Estimates for ideal, clean interfaces

R-3m MoB2(10-11) on Pm-3m ScAl3(100) | surrogate r2SCAN+rVV10 | work of separation: 3.64 J m⁻²
hafnium nitride (100)/HfRu (110) interface | surrogate r2SCAN+rVV10 | work of separation: 3.29 J m⁻²